Surrogate-model predictions

Within ML-HSE06, the Sc_Si substitutional defect as a nearest neighbour of one N atom in an interstitial position in 4H-SiC (remark: shallow levels aren't counted) is found to have a +2/+1 level, VBM-referenced of 0.12 eV.